Properties predicted by machine learning (not first-principles results)

[ML-r2SCAN with hybrid band edges] a-Hf₀.₆Ho₀.₄O₁.₈ on an InP substrate (remark: a learned potential made the glass; this method failed a lab check; 4f levels left out): conduction band offset (Hf₀.₆Ho₀.₄O₁.₈ relative to InP) = 2.62 eV
[ML-r2SCAN with hybrid band edges] a-Si₀.₇Sr₀.₃O₁.₇ on a 4H-SiC substrate (remark: a learned potential made the glass; this method failed a lab check): conduction band offset (Si₀.₇Sr₀.₃O₁.₇ relative to 4H-SiC) = 2.11 eV